{"formula": "monoclinic Mg4GeS6", "sg": "Cc", "case": "temperature: 300", "xc": "ML-r2SCAN+rVV10", "mean lattice thermal conductivity with one isotope of each element at 300 K by the Boltzmann equation in r2SCAN [W/(m K)]": 1.5}
{"formula": "tetragonal GaGe2Si4As", "sg": "I-4", "xc": "ML-r2SCAN+rVV10", "mean lattice thermal conductivity with one isotope of each element at 300 K by the Boltzmann equation in r2SCAN [W/(m K)]": 74}
{"formula": "CaTa2N4", "sg": "Ama2", "xc": "ML-r²SCAN", "mean lattice thermal conductivity with one isotope of each element at 300 K by the Boltzmann equation in r2SCAN [W/(m K)]": 9}
{"formula": "cubic MgSe", "sg": "Fm-3m", "case": "temperature: 300", "xc": "ML-r²SCAN", "mean lattice thermal conductivity with one isotope of each element at 300 K by the Boltzmann equation in r2SCAN [W/(m K)]": 10}